Predictions of a model fitted to DFT:

* amorphous Ta80Ge15B5 oxide: ML-r2SCAN+rVV10 (remark: a learned potential made the glass) formation energy -2.8 eV/atom